Estimated by a model fitted to DFT

| compound | theory | remark | separation work [J/m2] |
|---|---|---|---|
| RbTmO₂ (10-14) (R-3m) deposited on magnesium cyanamide (01-12) (R-3m) | surrogate r2SCAN+rVV10 | - | 0.74 |
| V₃S (110) (I-42m) deposited on titanium dioxide (110) (P4₂/mnm) | surrogate r2SCAN+rVV10 | this method failed a lab check: work of separation | 1.94 |